Estimates, from a fitted model

Nominal ML-estimated stiffness coefficient C44 of Eu2Ge2O7: 58 gigapascals
Nominal ML-estimated stiffness coefficient C44 of YCoGa [P-62m]: 52 gigapascals
Nominal ML-estimated stiffness coefficient C44 of LuNi2Al2C [I4/mmm]: 62 gigapascals